Estimates, from a fitted model

Columns: ML-estimated total thermal conductivity [W/mK]; ML-estimated bulk modulus [GPa]; ML-estimated Debye temperature [kelvin]
GaAs0.94Sb0.06 is 17.4 72 340
TbGaO3 is 5.7 188 510
Mg3Ge2Se7 (space group P42/mnm, tetragonal) is 1.46 44.7 250
Na2Sn11N14 is 11.7 144 460
Ta0.985S0.5Te1.5 is 3.52 46.7 160
Ba3InSn3As7 is 1.09 46.6 220
B0.95C0.05N is 60 173 1200
GaClO is 6.4 31.6 280